Estimates, from a fitted model

# ML-estimated isotropic shear modulus [GPa]; ML-estimated thermal conductivity [W/(m K)]; ML-estimated formation enthalpy per atom [eV/at.]; ML-estimated bulk modulus [GPa]; ML-estimated nanoindentation hardness [GPa]
Zr$_2$BBiRu$_2$: 79 10.4 -0.65 172 7.8
Pnma PdC: 60 25.8 0.24 166 6.6
Lu$_4$Ga$_2$Pd: 35.2 9.8 -0.72 78 4.69
Co$_2$O: 45.2 18.6 -0.69 163 4.58
CPF$_7$: 3.54 1.77 -2.28 5.9 1.22
Al$_2$CCl$_2$: 27.0 8.1 -1.14 39.5 4.49
Ho$_2$Se$_3$: 29.1 1.98 -2.10 60 2.71
VSi: 113 22.4 -0.52 176 12.9